- Ca8Mn6Ti2O23 (Pmm2): ML-r²SCAN+U bare plasma frequency ω_pl 2.12 eV